A fitted model's guesses for possibly hypothetical materials

We ran ML-r²SCAN on V$_{3}$CrNi$_{16}$B$_{2}$ (vanadium chromium nickel boride) in C222$_{1}$, No. 20 and found that its predicted band-gap energy is 0.00 eV. When YSnAl in P-6m2 is calculated with ML-r²SCAN, the predicted band-gap energy is 0.00 eV. When Na$_{3}$Ba$_{3}$AlAs$_{4}$ (sodium barium aluminum arsenide) in P6$_{3}$mc, No. 186 is calculated with ML-r²SCAN, the predicted band-gap energy is 1.12 eV. When the Ti-Nb-Pt compound Ti$_{2}$NbPt$_{9}$ in P4/mmm, No. 123 is calculated with ML-r²SCAN, the predicted band-gap energy is 0.00 eV.